Formula  Space group  Functional  Optical reflectivity at photon energies below E$_g$
orthorhombic Ca$_2$GeSe$_4$  No. 62  ML-HSE06 hybrid DFT  0.140
triclinic WNiS$_2$  No. 2  ML-HSE06 hybrid DFT  0.362
tetragonal OsThO$_4$  No. 88  ML-HSE06 hybrid DFT  0.172
monoclinic InGaCu$_2$Se$_2$S$_2$  No. 5  ML-HSE06 hybrid DFT  0.210
cubic GaLiSi  No. 216  ML-HSE06 hybrid DFT  0.365
orthorhombic In$_2$Ca$_5$P$_6$  No. 55  ML-r2SCAN meta-GGA  0.250
C24H18N6  P-1  ML-r2SCAN meta-GGA  0.086
InPSe3S  No. 1  ML-r²SCAN and r²SCAN+rVV10  0.182
monoclinic HgAlF$_5$  No. 15  ML-r²SCAN+U and HSE06  0.0419
Pb2Zn2SF6  Fd-3m  ML-HSE06 hybrid DFT  0.105
Cs2Mo3O10  P3m1  ML-HSE06 hybrid DFT  0.078
triclinic GeS$_2$F$_2$Se$_2$  No. 2  ML-HSE06 hybrid DFT  0.123
triclinic MgCa$_3$Ge$_4$O$_{14}$  No. 2  ML-HSE06 hybrid DFT  0.070
orthorhombic MgBiSe$_2$O$_6$Cl  No. 36  ML-HSE06 hybrid DFT  0.101
rhombohedral V$_2$Ca$_2$SrO$_8$  No. 148  ML-r²SCAN and PBEsol+U  0.107
monoclinic W$_2$Sn$_4$CoFeO$_{12}$  No. 4  ML-HSE06 hybrid DFT  0.169
orthorhombic vanadia  No. 55  ML-r2SCAN meta-GGA  0.159
cubic Sc$_2$CuO$_4$  No. 227  ML-r²SCAN+U and PBEsol+U  0.190
rhombohedral SnF$_3$  No. 148  ML-HSE06 hybrid DFT  0.0489
triclinic C$_5$H$_8$LiBO$_4$  No. 1  ML-r²SCAN and r²SCAN+rVV10  0.0444
AgBi5S8  F-43m  ML-r²SCAN and r²SCAN+rVV10  0.259
trigonal Pb$_3$Zn$_3$WO$_{14}$P$_2$  No. 150  ML-HSE06 hybrid DFT  0.101
monoclinic RuBa$_2$F$_8$  No. 12  ML-HSE06 hybrid DFT  0.0422
Nb2Co2AlSb  I-42d  ML-r2SCAN meta-GGA  0.425
tetragonal sodium tetrafluoroscandate  No. 88  ML-HSE06 hybrid DFT  0.0381
tetragonal Mn$_2$SrF$_6$  No. 136  ML-HSE06 hybrid DFT  0.0351
monoclinic MoVZnO$_4$  No. 15  ML-r²SCAN+U and HSE06  0.151
K2PdF6  Cmce  ML-HSE06 hybrid DFT  0.0421
tetragonal Np$_2$ZnO$_4$  No. 88  ML-HSE06 hybrid DFT  0.150
monoclinic Ca$_2$PdAs$_2$O$_8$  No. 12  ML-r2SCAN meta-GGA  0.087
tetragonal SnZn$_2$GeAs$_4$  No. 82  ML-HSE06 hybrid DFT  0.306
MgMn3N6  R3  ML-HSE06 hybrid DFT  0.352